Estimated by a model fitted to DFT

surrogate HSE06 run on 4H-SiC (space group P63mc), P on C's site next to interstitial Be finished: binding energy (positive if they attract) (P_C(+1) + Be_i(0) → P_C–Be_i(+1)) = 0.34 eV
ML-estimated HSE06 run on ordered Hf0.5Zr0.5O2 (space group No. 7), Sr on the Zr site adjacent to Ta on the Hf site, atomically ordered alloy finished: binding energy (positive if they attract) (between neutral defects) = 3.61 eV